Approximate values from a learned model for materials that may not exist (not first-principles results)

| crystal | symmetry | theory | energy of formation [eV per atom] |
|---|---|---|---|
| CuMgInTe3 | I-42d | ML-r2SCAN+rVV10 | -0.55 |